Machine-learning estimates, not calculations

* carborundum (space group P6₃mc, no. 186), arsenic hopping between interstitial positions, 4H, q=+3: ML-predicted hybrid DFT (HSE06) migration barrier 2.79 eV
* InGaZnO4 (space group P2/m), W migration by the interstitial mechanism, ordered crystalline, charge +1: ML-predicted DFT (r2SCAN) migration barrier 0.91 eV
* SnO2 (space group P42/mnm), Cr migration by the interstitial mechanism, rutile, charge +2: ML-predicted DFT (r2SCAN) migration barrier 0.95 eV
* germanium(IV) oxide (space group P4₂/mnm, no. 136), lanthanum hopping between interstitial positions, rutile, q=+3: surrogate DFT (r2SCAN) migration barrier 1.72 eV
* ordered In₀.₅Ga₀.₅As (space group P4̄m2, no. 115), cobalt hopping between interstitial positions, ordered zinc-blende, q=0: ML-DFT (r2SCAN) migration barrier 0.29 eV
* SrTiO3 (space group I4/mcm), Nb migration by the interstitial mechanism, tetragonal, charge +5: surrogate hybrid DFT (HSE06) migration barrier 3.22 eV
* elemental silicon (space group Fd3̄m, no. 227), ruthenium hopping between interstitial positions, diamond-cubic, q=+2: surrogate DFT (r2SCAN) migration barrier 1.21 eV
* Al2O3 (space group C2/m), P migration by the vacancy mechanism, θ-phase, on O's site, paired with a vacancy of O, charge -1: surrogate hybrid DFT (HSE06) migration barrier 4.46 eV
* lanthanum sesquioxide (space group P3̄m1, no. 164), tantalum hopping between interstitial positions, hexagonal, q=+3: estimated DFT (r2SCAN) migration barrier 1.92 eV
* gallium(III) antimonide (space group F4̄3m, no. 216), argon hopping between interstitial positions, zinc-blende, q=0: ML-DFT (r2SCAN) migration barrier 0.98 eV
* carbon (space group Fd3̄m, no. 227), diffusion of carbon-site arsenic via carbon vacancies, diamond-cubic, q=-2: estimated DFT (r2SCAN) migration barrier 7.67 eV
* aluminium nitride (space group P6₃mc, no. 186), silver hopping between interstitial positions, wurtzite, q=+2: surrogate DFT (r2SCAN) migration barrier 1.04 eV
* cadmium(II) telluride (space group F4̄3m, no. 216), tungsten hopping between interstitial positions, zinc-blende, q=+1: ML-hybrid DFT (HSE06) migration barrier 0.95 eV
* gallium sesquioxide (space group C2/m, no. 12), boron hopping between interstitial positions, β-phase, q=-1: estimated hybrid DFT (HSE06) migration barrier 1.65 eV
* Ir (space group Fm-3m), F migration by the interstitial mechanism, fcc: surrogate DFT (r2SCAN) migration barrier 1.18 eV
* indium monophosphide (space group F4̄3m, no. 216), helium hopping between interstitial positions, zinc-blende, q=0: ML-predicted DFT (r2SCAN) migration barrier 0.8 eV